the GaP0.125As0.875–Ga0.4375Al0.5625As heterointerface (substrate: GaAs(001)) was studied in ML-HSE06+SOC (remark: this method failed a lab check), where its hole barrier from the first layer into the second equals 0.29 eV. In0.25Al0.75P/In0.1875Al0.8125As0.1875P0.8125 on Zn0.75Mg0.25S(001) was studied in ML-HSE06+SOC (remark: this method failed a lab check), where its hole barrier from the first layer into the second equals -0.11 eV. Within ML-HSE06+SOC, Si0.34375Ge0.65625/Si0.9375Sn0.0625 on Si0.6875Ge0.3125(001) (remark: this method failed a lab check) is found to have a hole barrier from the first layer into the second of 0.43 eV. In0.9375Ga0.0625As0.5P0.5/In0.875Ga0.125As0.5625P0.4375 on InAs(110) was studied in ML-HSE06+SOC (remark: this method failed a lab check), where its hole barrier from the first layer into the second equals -0.04 eV. Within ML-HSE06+SOC, the ZnSe0.25S0.75–In0.5625Al0.4375As0.25P0.75 heterointerface (substrate: In0.9375Al0.0625As(001)) (remark: this method failed a lab check) is found to have a hole barrier from the first layer into the second of -0.40 eV. the Mg0.625Zn0.375S–Ge0.75Si0.25 heterointerface (substrate: In0.3125Ga0.6875As(110)) was studied in ML-HSE06+SOC (remark: this method failed a lab check), where its hole barrier from the first layer into the second equals -2.30 eV. In0.5Ga0.5P/Ga0.3125Al0.6875P on InP(001) was studied in ML-HSE06+SOC (remark: this method failed a lab check), where its hole barrier from the first layer into the second equals 0.14 eV. Within ML-HSE06+SOC, the In0.8125Ga0.1875As0.8125P0.1875–In0.1875Al0.75Ga0.0625As0.5625P0.4375 heterointerface (substrate: GaAs(001)) (remark: this method failed a lab check) is found to have a hole barrier from the first layer into the second of 0.75 eV. Within ML-HSE06+SOC, MgSe0.75Te0.25/Al0.0625Ga0.9375Sb on GaSb(110) (remark: this method failed a lab check) is found to have a hole barrier from the first layer into the second of -2.03 eV. the In0.4375Al0.5Ga0.0625As–GaAs heterointerface (substrate: GaAs(001)) was studied in ML-HSE06+SOC (remark: this method failed a lab check), where its hole barrier from the first layer into the second equals -0.13 eV. Within ML-HSE06+SOC, the GaSb–Al0.3125Ga0.6875As0.1875P0.8125 heterointerface (substrate: GaAs0.375P0.625(001)) (remark: this method failed a lab check) is found to have a hole barrier from the first layer into the second of 1.81 eV. ZnS0.9375Te0.0625/Al0.375Ga0.625As0.9375P0.0625 on GaAs(110) was studied in ML-HSE06+SOC (remark: this method failed a lab check), where its hole barrier from the first layer into the second equals -0.90 eV. the In0.125Al0.5Ga0.375As–In0.0625Ga0.9375As0.8125P0.1875 heterointerface (substrate: InP(001)) was studied in ML-HSE06+SOC (remark: this method failed a lab check), where its hole barrier from the first layer into the second equals -0.27 eV. Within ML-HSE06+SOC, In0.4375Al0.5625As0.625Sb0.375/In0.4375Ga0.5625Sb on AlSb(001) (remark: this method failed a lab check) is found to have a hole barrier from the first layer into the second of -0.57 eV. the In0.5Ga0.5As0.9375Sb0.0625–Al0.5625In0.4375As heterointerface (substrate: InAs0.3125P0.6875(001)) was studied in ML-HSE06+SOC (remark: this method failed a lab check), where its hole barrier from the first layer into the second equals 0.34 eV. Within ML-HSE06+SOC, Al0.375Ga0.625Sb/GaAs0.6875Sb0.3125 on AlAs0.55Sb0.45(001) (remark: this method failed a lab check) is found to have a hole barrier from the first layer into the second of 0.33 eV. Within ML-HSE06+SOC, the In0.125Al0.1875Ga0.6875As–Hg0.3125Zn0.6875S0.875Se0.125 heterointerface (substrate: Ge(110)) (remark: this method failed a lab check) is found to have a hole barrier from the first layer into the second of 1.04 eV. Within ML-HSE06+SOC, the Ga0.75In0.25N–In0.1875Al0.4375Ga0.375N heterointerface (substrate: ZnO(0001)) (remark: this method failed a lab check) is found to have a hole barrier from the first layer into the second of 0.31 eV. GaAs0.3125Sb0.6875/Al0.625Ga0.375As0.625Sb0.375 on In0.75Al0.25As(001) was studied in ML-HSE06+SOC (remark: this method failed a lab check), where its hole barrier from the first layer into the second equals 0.40 eV. Within ML-HSE06+SOC, InAs/In0.75Al0.25As0.875Sb0.125 on InP(001) (remark: this method failed a lab check) is found to have a hole barrier from the first layer into the second of 0.00 eV. Within ML-HSE06+SOC, the In0.3125Ga0.6875As0.125Sb0.875–ZnTe heterointerface (substrate: In0.125Al0.875Sb(001)) (remark: this method failed a lab check) is found to have a hole barrier from the first layer into the second of 0.63 eV. Within ML-HSE06+SOC, the AlSb–In0.9375Ga0.0625As0.9375Sb0.0625 heterointerface (substrate: InP0.5625Sb0.4375(110)) (remark: this method failed a lab check) is found to have a hole barrier from the first layer into the second of 0.09 eV. Within ML-HSE06+SOC, the AlN–Zn0.6875Mg0.3125O heterointerface (substrate: GaN(10−10)) (remark: this method failed a lab check) is found to have a hole barrier from the first layer into the second of -0.36 eV. the In0.9375Al0.0625As0.5P0.5–Al0.4375In0.5625As heterointerface (substrate: InP(001)) was studied in ML-HSE06+SOC (remark: this method failed a lab check), where its hole barrier from the first layer into the second equals 0.04 eV.